| compound | space group | method | bulk modulus B_0 [GPa] |
|---|---|---|---|
| Y3In2N | P4132 | ML-DFT (r2SCAN) | 79 |
| lithium vanadium tungsten sulfide LiV2WS6 | P6322 | ML-DFT-PBEsol | 59 |
| monoclinic Ba2CuSi2O7 | - | ML-r2SCAN+U | 82 |
| LiSrSnCl5 | P1 | ML-r2SCAN+rVV10 | 18.7 |
| intermetallic Hf2Fe9Ru | P4/mmm | ML-DFT (r2SCAN) | 164 |
| As1 Cs1 In2 Sb1 | Pnma | ML-r2SCAN+rVV10 | 32.0 |
| sodium silver indium telluride NaAg2InTe2 | P63/mmc | ML-DFT (r2SCAN) | 34.5 |
| BaHfTe3 | Pnma | ML-r2SCAN+rVV10 | 40.3 |
| AlPt2Zn4 | P42/mnm | ML-DFT (r2SCAN) | 136 |
| Cr2 Po3 Se3 | Pm | ML-r2SCAN+rVV10 | 35.6 |
| Ga2NiPt4Au2 | C2/m | ML-DFT (r2SCAN) | 190 |
| Ag1 Ge1 S3 Sc1 | Cmcm | ML-DFT (r2SCAN) | 47.7 |
| intermetallic Sr2Bi | I4/mmm | ML-r2SCAN+rVV10 | 28.8 |
| LuGe3 | P-3 | ML-DFT-PBEsol | 79 |
| Bi6 Ce9 La3 Sb1 Si3 Te2 | C2/m | ML-r2SCAN+rVV10 | 55 |
| titanium lithium nitride Ti2LiN | R3m | ML-DFT (r2SCAN) | 102 |
| intermetallic BaPt2Ag2 | I4/mmm | ML-DFT (r2SCAN) | 91 |
| potassium lithium tin telluride KLiSn2Te3 | P63/mmc | ML-r2SCAN+rVV10 | 30.5 |
| intermetallic LaIn2Ga4 | I4/mmm | ML-DFT (r2SCAN) | 59 |
| tungsten copper silicide W3Cu4Si6 | I4/mmm | ML-DFT (r2SCAN) | 205 |
| intermetallic Ba15Fe2Ni2Au3 | Pmn21 | ML-DFT (r2SCAN) | 14.8 |
| scandium titanium nitride Sc4TiN5 | I4/m | ML-DFT (r2SCAN) | 230 |
| Na3 Nb1 Rb6 S12 Ta2 | P63mc | ML-DFT (r2SCAN) | 19.2 |
| Al1 Ca4 Na2 Nb4 O21 Ta1 | P-1 | ML-DFT (r2SCAN) | 93 |